# Values estimated by a neural network for known or invented materials

At the ML-DFT-r2SCAN level, the (011) surface of (H3O)4HfWF12 (C2/m) shows an ionization energy of 5.51 eV.